Compound  Symmetry  Case  Functional  Remark  Result
amorphous LaScO3 deposited on monolayer MoS2  -  -  ML-r2SCAN with hybrid band edges  a learned potential made the glass; this method failed a lab check  conduction band lineup (insulator measured from the semiconductor) 3.59 eV
trigonal Au5BaLa4  P321  (10-12) facet  ML-r²SCAN  -  electron work function 2.75 eV